Estimated by a model fitted to DFT

BaZnOS(010) on top of Ca<sub>4</sub>P<sub>2</sub>O(001); estimated r²SCAN+rVV10; work of separation (WoS) 0.4 J m-2